Estimates, from a fitted model

# ML-estimated Debye temperature [K]; ML-estimated shear modulus [GPa]; ML-estimated volume modulus [GPa]; ML-estimated enthalpy of formation [eV per atom]
Ce0.93Bi0.07Co1.83As2: 313 61 90 -0.77
Cd3Ni7: 304 48.6 140 -0.03
YbFe₄P₃ (ytterbium iron phosphide): 418 79 150 -0.72
Ni5Si2: 445 71 200 -0.47
TiCoSiRh: 424 90 210 -0.79
YLu [Pm-3m]: 196 26.2 45 -0.09
C₃Lu₅: 275 47.8 90 -0.61
Cr0.89Ru0.11: 536 106 200 0.06
H₂Na₂O₁₃TiYb₆: 406 59 120 -3.1
Ca-Zn-In compound CaZnIn [No. 186]: 272 29.1 47 -0.41
Al-Cr-Pd compound AlCrPd₂: 282 51 150 -0.55
Ni₀.₇Si₀.₃ (nickel silicide): 438 71 200 -0.47
Tm₄PIr [No. 216]: 222 41.8 90 -1.0
BaBiAl₃O₇ (barium bismuth aluminum oxide): 377 39.2 78 -2.9
BaCrFeP₂ (barium chromium iron phosphide): 355 46.4 68 -0.8
YAgGe (yttrium silver germanide): 336 56 90 -0.70
MnCuGe (manganese copper germanide): 330 47.4 90 -0.11
CaB3.2Bi0.8O6F2: 431 40.1 78 -2.7
Er-Mg compound ErMg₁₂: 360 23.4 39 -0.03
ScSi₃ (scandium silicide): 589 70 100 -0.39
Na₀.₆Al₀.₉₈Si₁.₄Ga₀.₀₁₄ [No. 129]: 401 24.8 55 -0.11
Sr-Bi-Co compound SrBi₂Co: 175 25.0 51 -0.40
MnCo₂B₂C [No. 139]: 588 115 220 -0.24
Pr₇Ni₅.₉₅Si₂.₀₅In₆: 242 34.3 76 -0.57
La₄Rh₂O (lanthanum rhodium oxide): 170 20.3 69 -1.3
Sc-Ni-Pt compound ScNiPt₂: 322 91 190 -0.8
TaMo₂B₂ (tantalum molybdenum boride): 588 198 300 -0.60
AlGeW [Cmcm]: 393 103 170 -0.15
ordered Sr₃La₂ZrTe₁.₅S₆.₅: 255 27.8 54 -2.2
CaOs₄Ge₁₂ (calcium osmium germanide): 333 62 140 -0.18
La-Mg-Sn compound LaMgSn: 249 34.1 53 -0.67
Hf4PdB: 274 66 150 -0.55